Estimates, from a fitted model

For each compound: ML-estimated compression modulus [GPa]; ML-estimated Debye θ [K]; ML-estimated atomic volume Ω [Å^3]
P2/m Sr2HfZrN4 is 158 495 14.38
P6/mmm Nb₀.₈₆₃₆Ti₀.₀₄₅₅C₂ is 244 728 10.10
Fm-3m Ni₀.₂Pd₀.₈ is 187 299 14.07
Sr₂Re₂O₇ is 169 431 12.77
MgMn₂ is 84 413 15.19
Sr2As3 is 45.4 259 28.0
NiGe₃ is 112 358 16.11
Cr(NbS₃)₃ is 54 307 19.12
TmB₂Rh₃ is 234 475 12.81
Mg₂Mo₃Br is 86 288 18.71
La2Zn3Ge3Sb8 is 58 233 26.9
Rb₄Mn₂NiCl₁₀ is 23.1 206 26.6
ScAgSe₂ is 61 216 22.1
BiC is 61 193 19.95
Mg2AlH7 is 45.6 631 9.34
Ga₂Fe₂B₂O₉ is 196 642 9.41